Surrogate-model predictions

ML-predicted HSE06 predicts that a complex of iodine at a silicon site and a lithium interstitial in 4H-SiC [P63mc] has a complex binding energy for total charge +4 of -1.14 eV.
surrogate HSE06 gives a nearest-neighbor pair of the phosphorus vacancy and substitutional sodium on the gallium sublattice in zinc-blende GaP a binding energy (Fermi level at the valence band's top) of 2.37 eV.
surrogate HSE06 gives a complex of B in place of one Ga atom and Ga on the Sb site in zinc-blende GaSb (remark: shallow levels aren't counted) a ε(-1/-2) referenced to the valence band edge of 0.29 eV.
ML-HSE06 gives the nearest-neighbour configuration of a single Zn vacancy and interstitial Mn in wurtzite ZnO an energy lowering upon pairing, v_Zn(-1) + Mn_i(+2) → v_Zn–Mn_i(+1) of 4.57 eV.
ML-HSE06 gives Mg on the Si sublattice next to O on the Si sublattice in α-quartz SiO2 an energy lowering upon pairing, Mg_Si(0) + O_Si(+1) → Mg_Si–O_Si(+1) of 2.36 eV.
ML-HSE06 gives a complex of a Cd_Hf substitution and a N_i interstitial in m-HfO2 a binding energy for Cd_Hf(-2) + N_i(+1) → Cd_Hf–N_i(-1) of 1.22 eV.
ML-HSE06 gives a strontium atom occupying a hafnium site paired with an oxygen atom at an interstitial site in Hf0.5Zr0.5O2 in hafnia's polar orthorhombic form, with Hf and Zr in alternate (001) planes an equilibrium binding energy at the host's own trapped hole's level of 0.72 eV.
ML-estimated HSE06 predicts that C at a W site next to a Nb atom occupying a W site in 2H-WSe2 [P63/mmc] (remark: shallow levels aren't counted) has a transition level above valence band (-1/-2) of 1.04 eV.
surrogate HSE06 gives As on the O sublattice adjacent to Nb occupying one Sn site in rutile SnO2 (remark: shallow levels aren't counted) an energy of the +6/+4 transition above the valence band top of 0.81 eV.
ML-r2SCAN gives mobile interstitial Ga in charge state +3 in ZnSe (zinc-blende) a diffusion barrier of 1.27 eV.
surrogate HSE06 predicts that a single O interstitial with the O_i defect as its nearest neighbour in zinc-blende ZnTe has an energy gain upon O_i(0) + O_i(0) → O_i–O_i(0) of 0.37 eV.
surrogate HSE06 gives the nearest-neighbour pair of the Fe interstitial and Sb occupying one Ge site in diamond-cubic Ge [Fd-3m] (remark: shallow levels aren't counted) a thermodynamic +2/+1 level above the valence band of 0.18 eV.
ML-HSE06 gives a complex of a vacant Si site and interstitial H in sinoite (Si2N2O) (remark: shallow levels aren't counted) a transition level above valence band (-1/-2) of 2.89 eV.
ML-estimated HSE06 predicts that Te on O moving with a neighbouring V_O, q = 0 in MgO [Fm-3m] (rock-salt) has a migration enthalpy of 4.96 eV.
ML-estimated HSE06 predicts that interstitial N beside Be in place of one In atom in bixbyite In2O3 [Ia-3] has a binding energy (positive if they attract) (between neutral defects) of 2.48 eV.
ML-predicted HSE06 gives a complex of Mg in place of one Zn atom and Si substituting for In in InGaZnO4 [P2/m] (an ordered alloy) a complex binding energy for total charge +1 of 0.08 eV.